BaSrNCl in #166 / ML-r²SCAN and r²SCAN+rVV10 / electronic permittivity 4.5
PbGd8O13 in #166 / ML-r2SCAN / electronic permittivity by r2SCAN 4.5
BiLu3(GaO3)4 in #5 / ML-HSE06 / electronic permittivity 4.2
RbKZrO3 in #15 / ML-r2SCAN / electronic permittivity 3.0
TlZn2Cu2AsS6 in #1 / ML-r2SCAN / electronic permittivity 8
BaIn2O4 in #62 / ML-HSE06 / electronic permittivity 4.2
lanthanum sulfide iodide in #62 / ML-HSE06 / electronic permittivity 5.6
Rb3Br2Cl in #139 / ML-r²SCAN and r²SCAN+rVV10 / electronic permittivity 2.4
BiSc3S6 in #11 / ML-r2SCAN / electronic permittivity 9
Ca2PaP3 in #15 / ML-r2SCAN / electronic permittivity by r2SCAN 12
CrNiO4 in Imma / ML-HSE06, on the structure from r²SCAN+U / electronic permittivity 5.1
sodium tetrathiostannate in #114 / ML-r2SCAN / electronic permittivity 3.8
Sr6ScAl(BO3)6 in R-3 / ML-r²SCANh / electronic permittivity 3.0
Sb2TeS2 in #166 / ML-HSE06+D3 / electronic permittivity 20
C3H3RuMnO6 in #198 / ML-r²SCAN+U+rVV10 and HSE06 / electronic permittivity 2.8
Sr3S2ZrF9 in #5 / ML-HSE06 / electronic permittivity 2.7
LaGe3N5 in #19 / ML-HSE06 / electronic permittivity 5.3
Cs3Zn3BSe6 in #216 / ML-r2SCAN / electronic permittivity 4.7
BaMg3O4 in #167 / ML-PBEsol+U / electronic permittivity 3.8
Y2ScNb6H3O18 in #2 / ML-r²SCANh / electronic permittivity 4.7
LuSiBO5 in P31 / ML-r2SCAN / electronic permittivity by r2SCAN 3.2
DyAuTe2 in R-3m / ML-r2SCAN / electronic permittivity by r2SCAN 7.7
LiTiVF6 in #74 / ML-HSE06, on the structure from r²SCAN+U / electronic permittivity 2.4
Ac2Hg3O6 in #12 / ML-r2SCAN / electronic permittivity by r2SCAN 4.2
Sr4IrO6 in #167 / ML-HSE06 / electronic permittivity 4.3
SrCdSi2O6 in #15 / ML-HSE06 / electronic permittivity 2.9
RaHfGeO5 in #87 / ML-r2SCAN / electronic permittivity by r2SCAN 3.7
TlYS2 in R-3m / ML-r²SCAN and r²SCAN+rVV10 / electronic permittivity 6.6
Na3Nd5Y3Rh3O18 in #24 / ML-r²SCAN and HSE06 / electronic permittivity 4.2
FrMg3NbCo4O12 in #194 / ML-HSE06 / electronic permittivity 4.2
cadmium hydroxybromide in #186 / ML-HSE06 / electronic permittivity 3.6
C8H7IO in #9 / ML-r²SCAN+rVV10 and PBEsol+U / electronic permittivity 3.4